Learned estimates of DFT results for possibly hypothetical materials (not first-principles results)

compound & symmetry & theory & estimated bandgap energy [eV] \\
\hline
Mn₂AuC & No. 166 & ML-DFT (r2SCAN) & 0.00 \\
Ba₂InSn₃ & No. 8 & ML-DFT (r2SCAN) & 0.00 \\
Sr₄LaBiTa₂O₁₂ & No. 4 & ML-DFT (r2SCAN) & 3.48 \\
VMoPt6 & C2/m & ML-DFT (r2SCAN) & 0.00 \\
Ba2LaSnS5 & Cmc21 & ML-r2SCAN+rVV10 & 0.00 \\
AuAgIn₂S₄ & No. 14 & ML-TASK & 1.74 \\
Sc₂CuPd₂ & No. 63 & ML-DFT (r2SCAN) & 0.00 \\
La₂TeO₆ & No. 5 & ML-r2SCAN+U & 3.70 \\